Surrogate-model predictions

{"formula": "face-centered cubic Pt (111)/monoclinic HfTe3 (001) interface", "xc": "estimated r²SCAN+rVV10", "work of separation per unit area [J/m2]": 1.51}